Estimates from a network trained on simulations

| Crystal | Symmetry | Theory | Bulk modulus [GPa] |
|---|---|---|---|
| TbCoSb2 | P4/nmm | ML-DFT (r2SCAN) | 78 |
| monoclinic ScGaSiO₅ | P2₁/c | ML-DFT (r2SCAN) | 153 |